# Output of a DFT surrogate for known or invented materials (not calculations)

ML-r²SCAN, from the Fermi surface run on AgNiIn2O6 (R3) finished: average unscreened plasma frequency = 1.22 eV
ML-r²SCAN, from the Fermi surface run on Sc2Ru (I4/mmm) finished: average unscreened plasma frequency = 2.66 eV
ML-r2SCAN run on Ce2TaZn2N (R-3) finished: Drude plasma frequency = 1.71 eV
ML-r2SCAN run on MgMn5S8 (Imma) finished: Drude plasma frequency = 1.66 eV
ML-r2SCAN run on Pd8TlTe2 (C2/m) finished: Drude plasma frequency = 3.63 eV
ML-r2SCAN run on HfTiCN (R3m) finished: Drude plasma frequency = 6.12 eV
ML-r2SCAN run on Y2AlV13FeAu3 (P4/mmm) finished: Drude plasma frequency = 2.17 eV
ML-r²SCAN+rVV10 run on SrPdSb (P4332) finished: Drude plasma frequency = 2.26 eV
ML-r2SCAN run on Li5La3Y2Tl3In2 (P-62m) finished: Drude plasma frequency = 1.81 eV
ML-r2SCAN run on NbVFe3Cu3Ni8 (I4/mmm) finished: Drude plasma frequency = 3.22 eV
ML-r2SCAN run on HfMgAl5In5Cu2 (P4/mmm) finished: Drude plasma frequency = 5.60 eV
ML-r2SCAN run on In4Rh4Ge3 (C2/c) finished: Drude plasma frequency = 2.67 eV
ML-r2SCAN run on MgSc12Ti3Ag16 (Pmn21) finished: Drude plasma frequency = 2.43 eV
ML-r2SCAN run on ScAlSn3Ge3Au3 (Cmcm) finished: Drude plasma frequency = 4.01 eV
ML-r2SCAN run on CaPtSiSn (Cmc21) finished: Drude plasma frequency = 4.35 eV
ML-r2SCAN run on RuNiSb (F-43m) finished: Drude plasma frequency = 5.16 eV
ML-r2SCAN run on SrNbGe3 (P63/mmc) finished: Drude plasma frequency = 2.92 eV
ML-r2SCAN run on Ti20Mo4N23 (P4/mmm) finished: Drude plasma frequency = 5.10 eV
ML-r2SCAN run on In2Se (P-3m1) finished: Drude plasma frequency = 4.65 eV
ML-r2SCAN run on TiV3Mo4C6 (R-3m) finished: Drude plasma frequency = 3.85 eV
ML-r2SCAN run on Ca3Ge2Zn4 (C2/m) finished: Drude plasma frequency = 3.35 eV
ML-r2SCAN run on HgTl (Pm-3m) finished: Drude plasma frequency = 8.47 eV
ML-r2SCAN run on PdGa2Sn (P21/m) finished: Drude plasma frequency = 6.25 eV
ML-r2SCAN run on LaRhPdIn (P-6m2) finished: Drude plasma frequency = 4.00 eV
ML-r2SCAN run on Mg5TiNi3Ir3 (Immm) finished: Drude plasma frequency = 3.76 eV
ML-r2SCAN run on Al8Ge4Sb2Mo6Rh3 (R3) finished: Drude plasma frequency = 2.02 eV
ML-r2SCAN run on Ta3Ti3Co2 (Pmm2) finished: Drude plasma frequency = 2.58 eV
ML-r2SCAN run on V2FeAg (P4mm) finished: Drude plasma frequency = 3.42 eV
ML-r2SCAN run on V2Fe6Co13Ni3 (P-4) finished: Drude plasma frequency = 3.55 eV
ML-r2SCAN run on Co3NiCu8 (P-3m1) finished: Drude plasma frequency = 6.08 eV
ML-r2SCAN run on W3Pd (Pm-3n) finished: Drude plasma frequency = 4.50 eV
ML-r2SCAN run on Ga10RhSb5 (I422) finished: Drude plasma frequency = 2.71 eV